ML estimates for known or invented materials

ML-r2SCAN+rVV10 with HSE06 band edges run on YScO₃(100) (Pnma) on top of CaAgAs(10-10) (P-62m) finished: valence band offset ΔE_v (positive if lower in CaAgAs) = -3.9 eV
ML-r2SCAN+rVV10 with HSE06 band edges run on R-3m Bi2GeTe4(0001) on P-3m1 BaMg2Sb2(0001) finished: valence band offset ΔE_v (positive if lower in BaMg₂Sb₂) = -0.8 eV
ML-r2SCAN+rVV10 with HSE06 band edges run on Pnna BiNbO4(010) on Cmce BaB2Se6(001) finished: valence band offset ΔE_v (positive if lower in BaB₂Se₆) = -0.2 eV
ML-r2SCAN+rVV10 with HSE06 band edges run on ScAlN₂(010) (Pmc2₁) [wurtzite (10-10)] on top of SrTiO₃(110) (Pm-3m) finished: valence band offset ΔE_v (positive if lower in SrTiO₃) = 1.9 eV